# A fitted model's guesses

Calculations on IrMoIn2Ba4O13 (space group Pm) with ML-r²SCAN yield a static permittivity of 30.1.

With ML-r²SCAN, we obtain for VCaSeO6 (space group P-31c) a static permittivity of 15.3.